Machine-learning estimates, not calculations

| Compound | Method | Remark | Ideal work of separation [J m-2] |
|---|---|---|---|
| Na(110)/polar orthorhombic hafnia-structured ZrO2(110) interface | ML-predicted r²SCAN+rVV10 | this method failed a lab check: a work of adhesion's change between two substrates | 0.78 |
| chalcopyrite AgGaTe2(103)/cubic GaN(110) | ML-predicted r²SCAN+rVV10 | - | 0.78 |
| P-3m1 Ni2In3(01-11) on P-62m Pd2Si(0001) | ML-predicted r²SCAN+rVV10 | - | 2.39 |
| R-3c LaCuO3(01-12) on Fm-3m CsF(100) | ML-predicted r²SCAN+rVV10 | this method failed a lab check: work of separation | 0.44 |
| monoclinic MgV2O6(001)/orthorhombic PtO2(010) | ML-predicted r²SCAN+rVV10 | - | 1.87 |
| hexagonal LaZn5(11-21)/L10 NbIr(101) | ML-predicted r²SCAN+rVV10 | - | 3.11 |
| tetragonal HfH2(112)/fluorite CaF2(111) | ML-predicted r²SCAN+rVV10 | this method failed a lab check: work of separation | 1.1 |
| Sb(0001) on NbSi2(0001) (C40 structure) | ML-predicted r²SCAN+rVV10 | this method has passed no lab check, and failed one on pairs that react | 1.22 |
| Pnnm FeSe2(010) on P212121 Ag2GeO3(010) | ML-predicted r²SCAN+rVV10 | - | 1.33 |
| β-TeO3(0001)/hexagonal CdSe(10-10) | ML-predicted r²SCAN+rVV10 | - | 1.62 |
| tetragonal Y2BiO2(001)/cubic ScPt3(100) | ML-predicted r²SCAN+rVV10 | - | 3.63 |
| β-Ta2N(11-2-1)/cubic Th3P4(110) | ML-predicted r²SCAN+rVV10 | this method failed a lab check: work of separation | 2.56 |
| P63/mcm Hf5Si3(10-10) on P4/nmm SnO(001) | ML-predicted r²SCAN+rVV10 | this method failed a lab check: work of separation | 1.5 |
| orthorhombic W2C(010)/rhombohedral SmSI(0001) | ML-predicted r²SCAN+rVV10 | this method failed a lab check: work of separation | 0.87 |
| hexagonal Hf(0001)/cubic SrCl2(111) | ML-predicted r²SCAN+rVV10 | this method failed a lab check: work of separation | 0.71 |
| hexagonal Sr(10-11)/hexagonal ZrNi3(10-11) | ML-predicted r²SCAN+rVV10 | - | 2.43 |
| cubic RbF(100)/tetragonal KAlF4(001) | ML-predicted r²SCAN+rVV10 | - | 0.24 |
| I41/amd SrCu2O2(100) on Fdd2 PdF4(010) | ML-predicted r²SCAN+rVV10 | - | 3.4 |
| Ba(110)/AlF3(11−20) interface | ML-predicted r²SCAN+rVV10 | this method failed a lab check: a work of adhesion's change between two substrates | 0.61 |
| hexagonal Ta2AlC(0001)/cubic ZnSe(100) | ML-predicted r²SCAN+rVV10 | this method failed a lab check: work of separation | 2.62 |
| bcc Ta(110)/cubic KZnF3(110) | ML-predicted r²SCAN+rVV10 | this method failed a lab check: work of separation | 1.58 |
| trigonal Ta2C(01-11)/cubic CsF(110) | ML-predicted r²SCAN+rVV10 | this method failed a lab check: work of separation | 0.81 |
| α-MoB(001)/tetragonal Co2B(101) | ML-predicted r²SCAN+rVV10 | - | 4.87 |
| trigonal GeO2(01-11)/cubic HfO2(110) | ML-predicted r²SCAN+rVV10 | - | 1.45 |
| Fm-3m Yb(100) on F-43m GaSb(110) | ML-predicted r²SCAN+rVV10 | this method failed a lab check: work of separation | 1.65 |
| tetragonal TiAl(110)/L10 MnPt(101) | ML-predicted r²SCAN+rVV10 | - | 3.62 |
| C2/m NbTe2(20-1) on P-3m1 SrMg2N2(0001) | ML-predicted r²SCAN+rVV10 | this method failed a lab check: work of separation | 0.74 |
| P4/mmm CoPt(100) on Pnma BaCeO3(001) | ML-predicted r²SCAN+rVV10 | this method failed a lab check: work of separation | 1.86 |
| Cu(001) on B-ended ReB2(0001) (rhenium diboride structure) | ML-predicted r²SCAN+rVV10 | this method has passed no lab check, and failed one on pairs that react | 2.94 |
| Fm-3m Co(111) on Cmc21 MoP2(021) | ML-predicted r²SCAN+rVV10 | - | 3.31 |
| cubic MgPd(110)/orthorhombic PtGe(101) | ML-predicted r²SCAN+rVV10 | - | 2.46 |
| F-43m InAs(110) on F-43m AlSb(110) | ML-predicted r²SCAN+rVV10 | - | 1.5 |